Machine-learning estimates, not calculations

ZnS (110) [F-43m]/Sr2GeSe4 (010) [Ama2] by ML-predicted r2SCAN+rVV10 => work of separation 0.5 J/m²
Ta2C (01-11) [P-3m1]/AgAlTe2 (103) [I-42d] by ML-predicted r2SCAN+rVV10 (remark: this method failed a lab check: work of separation) => work of separation 1.8 J/m²
R-3m NaYS2(0001) on F-43m AlAs(111)A by ML-predicted r2SCAN+rVV10 => work of separation 0.6 J/m²
P6/mmm ThIr5(10-10) on Pm-3n Nb3Sn(100) by ML-predicted r2SCAN+rVV10 => work of separation 5.4 J/m²
Fm-3m Cu(110) on Pm-3m NiAl(110) by ML-predicted r2SCAN+rVV10 => work of separation 3.1 J/m²
CuPd (110) on top of C49-structured TiSi2 (001) by ML-predicted r2SCAN+rVV10 (remark: this method has passed no lab check, and failed one on pairs that react) => work of separation 3.7 J/m²
W (110) on top of PdCoO2 (01−11) by ML-predicted r2SCAN+rVV10 (remark: this method has passed no lab check, and failed one on pairs that react) => work of separation 3.7 J/m²
TmIn3 (110) [Pm-3m]/IrSb3 (110) [Im-3] by ML-predicted r2SCAN+rVV10 (remark: this method failed a lab check: work of separation) => work of separation 2.1 J/m²
Co2MnSn (100) [Fm-3m]/CaCl2 (100) [Pnnm] by ML-predicted r2SCAN+rVV10 (remark: this method failed a lab check: work of separation) => work of separation 0.8 J/m²
Hf3Al3C5 (0001) [P63/mmc]/ZrRh3 (111) [Pm-3m] by ML-predicted r2SCAN+rVV10 => work of separation 4.3 J/m²